| Crystal | Space group | Functional | Hole density of states mass [m_e] |
|---|---|---|---|
| BaO₆Pt₂Sr | No. 157 | ML-DFT (r2SCAN) | 7.3 |
| B₂CaCu₂O₆ | No. 140 | ML-DFT (r2SCAN) | 9.0 |
| BeLaO₆W | No. 5 | ML-r²SCAN+U | 6.8 |
| C₃H₅N | No. 62 | ML-r²SCAN+rVV10 | 5.3 |
| Be₂CdSe₃ | No. 14 | ML-DFT (r2SCAN) | 1.39 |
| C₃N₆ScTm | No. 3 | ML-r²SCAN+rVV10 | 3.20 |
| CaCs₆I₈ | No. 148 | ML-r²SCAN+rVV10 | 9.9 |
| F₅HfTl | No. 14 | ML-DFT (r2SCAN) | 7.1 |
| Rb₂SSe₂Zr | No. 12 | ML-DFT (r2SCAN) | 2.40 |
| TeAt2 | I-42d | ML-r²SCAN+rVV10 | 2.40 |
| BrLaPo | No. 59 | ML-r²SCAN+rVV10 | 1.35 |
| CdNiO₉P₂Sn | No. 62 | ML-r²SCAN+U | 5.0 |
| Cl₆RbU | No. 148 | ML-r²SCAN+rVV10 | 37.0 |
| Ca3Sb2 | R-3c | ML-r²SCAN+rVV10 | 1.53 |
| SrGa2O4 | P21/m | ML-r²SCAN+U | 5.1 |
| Cd₃K₄NiO₈Pb₂ | No. 2 | ML-r²SCAN+rVV10 | 6.2 |